# Output of a DFT surrogate for materials that may not exist (not calculations)

When NiZn on top of Si(001) is calculated with ML-r2SCAN with HSE06 band edges (remark: this method failed a lab check), the barrier height ΦBn is 0.48 eV.
When ErH2 on Si(111), with segregated Sn is calculated with ML-r2SCAN with HSE06 band edges (remark: this method failed a lab check; 4f levels left out), the barrier height ΦBn is 0.27 eV.
We ran ML-r2SCAN with HSE06 band edges on Li on top of GaN(0001) (remark: this method failed a lab check) and found that its barrier height ΦBn is 0.40 eV.
We ran ML-r2SCAN with HSE06 band edges on Ti3SiC2 on top of β-Ga2O3(100) (remark: this method failed a lab check) and found that its barrier height ΦBn is -0.01 eV.
We ran ML-r2SCAN with HSE06 band edges on Pd2As on top of AlGaN2(10-10) (remark: this method failed a lab check) and found that its barrier height ΦBn is 2.23 eV.
When YPt3 on AlGaN2(000-1) is calculated with ML-r2SCAN with HSE06 band edges (remark: this method failed a lab check), the barrier height ΦBn is 2.40 eV.
We ran ML-r2SCAN with HSE06 band edges on Pd3Sn on top of Si(001), with Ge segregation (remark: this method failed a lab check) and found that its barrier height ΦBn is 0.58 eV.
When LaC2 on top of SiGe(110) is calculated with ML-r2SCAN with HSE06 band edges (remark: this method failed a lab check), the barrier height ΦBn is 0.65 eV.
We ran ML-r2SCAN with HSE06 band edges on CaAl2 on top of 6H-SiC(0001) (remark: this method failed a lab check) and found that its barrier height ΦBn is 0.94 eV.
We ran ML-r2SCAN with HSE06 band edges on La3In on top of AlGaN2(10-10) (remark: this method failed a lab check) and found that its barrier height ΦBn is 1.79 eV.
When Hf2Cu on α-Ga2O3(0001) is calculated with ML-r2SCAN with HSE06 band edges (remark: this method failed a lab check), the barrier height ΦBn is -0.08 eV.
We ran ML-r2SCAN with HSE06 band edges on ScP on top of ZnO(10-10) (remark: this method failed a lab check) and found that its barrier height ΦBn is -0.10 eV.
When Re2P on top of Si(001), with Au segregation is calculated with ML-r2SCAN with HSE06 band edges (remark: this method failed a lab check), the barrier height ΦBn is 0.60 eV.
When ZrOs on top of β-Ga2O3(100) is calculated with ML-r2SCAN with HSE06 band edges (remark: this method failed a lab check), the barrier height ΦBn is 0.10 eV.
We ran ML-r2SCAN with HSE06 band edges on NbB2 on top of SiGe(110) (remark: this method failed a lab check) and found that its barrier height ΦBn is 0.63 eV.
When TaNi2Ga on top of AlGaN2(10-10) is calculated with ML-r2SCAN with HSE06 band edges (remark: this method failed a lab check), the barrier height ΦBn is 1.73 eV.